Al0.125Ga0.875Sb/InAs0.25P0.5Sb0.25 on InAs(001)
functional: ML-HSE06 with spin–orbit coupling
predicted energy gap of the second layer: 0.473 eV

In0.1875Al0.125Ga0.6875As/GaAsSb (12.5% Sb) heterojunction on GaAs(110)
functional: ML-HSE06 with spin–orbit coupling
predicted energy gap of the second layer: 1.06 eV

InGaP (18.75% In)/GaAsP (68.75% P) heterojunction on GaAs(001)
functional: ML-HSE06 with spin–orbit coupling
predicted energy gap of the second layer: 1.65 eV

In0.1875Al0.375Ga0.4375As/In0.25Al0.75As on InP(001)
functional: ML-HSE06 with spin–orbit coupling
predicted energy gap of the second layer: 1.76 eV

InAs/In0.375Al0.5Ga0.125As0.5Sb0.5 heterojunction on AlSb(001)
functional: ML-HSE06 with spin–orbit coupling
predicted energy gap of the second layer: 0.90 eV

CdMgTe (12.5% Cd)/CdMgTe (50% Cd) heterojunction on InP(001)
functional: ML-HSE06 with spin–orbit coupling
predicted energy gap of the second layer: 1.56 eV

In0.5Ga0.5As0.25P0.75/AlAsP (62.5% P) heterojunction on GaAs(001)
functional: ML-HSE06 with spin–orbit coupling
predicted energy gap of the second layer: 1.88 eV

In0.4375Ga0.5625As0.625P0.375/GaAs heterojunction on GaAs(001)
functional: ML-HSE06 with spin–orbit coupling
predicted energy gap of the second layer: 1.30 eV

In0.375Ga0.625As0.4375Sb0.5625/Al0.8125Ga0.1875Sb on GaSb(001)
functional: ML-HSE06 with spin–orbit coupling
predicted energy gap of the second layer: 1.38 eV

InGaAs (18.75% In)/GaAs heterojunction on In0.6875Al0.3125P(001)
functional: ML-HSE06 with spin–orbit coupling
predicted energy gap of the second layer: 1.03 eV

In0.5Al0.0625Ga0.4375P/Al0.875Ga0.125As on GaAs(001)
functional: ML-HSE06 with spin–orbit coupling
predicted energy gap of the second layer: 1.97 eV

InGaP (18.75% In)/AlP heterojunction on In0.25Al0.75As(001)
functional: ML-HSE06 with spin–orbit coupling
predicted energy gap of the second layer: 1.60 eV

AlGaAs (62.5% Al)/AlAsSb (18.75% Sb) heterojunction on InP(110)
functional: ML-HSE06 with spin–orbit coupling
predicted energy gap of the second layer: 1.61 eV

ZnCdSe (56.25% Zn)/AlGaSb (43.75% Al) heterojunction on GaAs(001)
functional: ML-HSE06 with spin–orbit coupling
predicted energy gap of the second layer: 0.66 eV

In0.0625Al0.4375Ga0.5As/InAlAs (25% In) heterojunction on InP(001)
functional: ML-HSE06 with spin–orbit coupling
predicted energy gap of the second layer: 1.76 eV

In0.75Al0.25As/Al0.4375Ga0.5625Sb on GaSb(110)
functional: ML-HSE06 with spin–orbit coupling
predicted energy gap of the second layer: 1.09 eV

HgZnS (50% Hg)/AlGaAs (62.5% Al) heterojunction on GaAs(001)
functional: ML-HSE06 with spin–orbit coupling
predicted energy gap of the second layer: 1.99 eV

InP/In0.375Al0.4375Ga0.1875As heterojunction on AlAs0.4375Sb0.5625(001)
functional: ML-HSE06 with spin–orbit coupling
predicted energy gap of the second layer: 1.16 eV

In0.0625Ga0.9375As0.125P0.875/GaAsP (62.5% P) heterojunction on Ge(110)
functional: ML-HSE06 with spin–orbit coupling
predicted energy gap of the second layer: 1.68 eV

GaAsP (37.5% P)/In0.1875Al0.8125As0.25P0.75 heterojunction on GaAs0.5P0.5(001)
functional: ML-HSE06 with spin–orbit coupling
predicted energy gap of the second layer: 2.06 eV

InGaAs (68.75% In)/MgSe heterojunction on InP(001)
functional: ML-HSE06 with spin–orbit coupling
predicted energy gap of the second layer: 3.50 eV

InAs0.75P0.25/In0.0625Al0.9375Sb on InP(001)
functional: ML-HSE06 with spin–orbit coupling
predicted energy gap of the second layer: 0.99 eV

Hg0.3125Zn0.625Cd0.0625S0.625Se0.375/Zn0.25Cd0.75S on GaAs(001)
functional: ML-HSE06 with spin–orbit coupling
predicted energy gap of the second layer: 2.27 eV

GaAsSb (18.75% Sb)/GaAsSb (31.25% Sb) heterojunction on In0.125Al0.875As(001)
functional: ML-HSE06 with spin–orbit coupling
predicted energy gap of the second layer: 0.85 eV